Machine-learning estimates, not calculations

Co₂Si(100) deposited on Tb(0001) by ML-estimated r²SCAN+rVV10 -> interface separation energy 4.4 J m⁻²
Ti₂AlN(0001) deposited on FeNi₃(111) by ML-estimated r²SCAN+rVV10 -> interface separation energy 5.6 J m⁻²
I41/amd Mg2NF(101) on P2/c ZnWO4(111) by ML-estimated r²SCAN+rVV10 -> interface separation energy 0.8 J m⁻²
Pm-3m FeNi3(100) on P6/mmm YCo5(0001) by ML-estimated r²SCAN+rVV10 -> interface separation energy 4.3 J m⁻²
Ir₃Ge₇(100) deposited on InBr(010) by ML-estimated r²SCAN+rVV10 (remark: this method failed a lab check: work of separation) -> interface separation energy 0.8 J m⁻²
NbRu(111) deposited on SrTl(110) by ML-estimated r²SCAN+rVV10 -> interface separation energy 2.6 J m⁻²
Nb₂GaC(101̄0) deposited on YbSi₂(112̄1) by ML-estimated r²SCAN+rVV10 -> interface separation energy 1.9 J m⁻²
LuN(100) deposited on CaO(100) by ML-estimated r²SCAN+rVV10 -> interface separation energy 2.3 J m⁻²
AlAs(111)B deposited on CaZn₂P₂(0001) by ML-estimated r²SCAN+rVV10 -> interface separation energy 1.4 J m⁻²
Nb(100) deposited on Pt(111) by ML-estimated r²SCAN+rVV10 -> interface separation energy 5.3 J m⁻²
FeRh(110) deposited on Sr₂Si(001) by ML-estimated r²SCAN+rVV10 (remark: this method failed a lab check: work of separation) -> interface separation energy 2 J m⁻²
DyH₂(111) deposited on HfSe₂(0001) by ML-estimated r²SCAN+rVV10 (remark: this method failed a lab check: work of separation) -> interface separation energy 1.2 J m⁻²